# ML estimates for materials that may not exist (not simulated directly)

[ML-r2SCAN] Co2NbO5F (Pca2_1, No. 29): r2SCAN gap without the coupling = 1.1 eV
[ML-r2SCAN] Ca5SnSe6 (C2/m): r2SCAN gap without the coupling = 2.3 eV
[ML-r2SCAN] Y3Sc6Cu5O19 (P-43n, No. 218): r2SCAN gap without the coupling = 0.4 eV
[ML-r2SCAN] Li2La25Tl3Te40 (P21/c): r2SCAN gap without the coupling = 1.0 eV
[ML-r2SCAN] CsWVSe6 (Ima2, No. 46): r2SCAN gap without the coupling = 0.7 eV
[ML-r2SCAN] Ca5SiO4(PO4)2 (P2_12_12_1, No. 19): r2SCAN gap without the coupling = 5.5 eV
[ML-r2SCAN] FrRbTeF6 (P3): r2SCAN gap without the coupling = 5.3 eV
[ML-r2SCAN] CdCoCl4 (P-1, No. 2): r2SCAN gap without the coupling = 2.8 eV
[ML-r2SCAN] Ra2Cd2O2TeSe (P3m1, No. 156): r2SCAN gap without the coupling = 1.2 eV
[ML-r2SCAN] Sn12H12N6O2 (P2_1/c, No. 14): r2SCAN gap without the coupling = 1.4 eV
[ML-r2SCAN] Ca3In2Ge3O12 (Ia-3d): r2SCAN gap without the coupling = 3.6 eV
[ML-r2SCAN] AuBS2 (Pccm, No. 49): r2SCAN gap without the coupling = 1.5 eV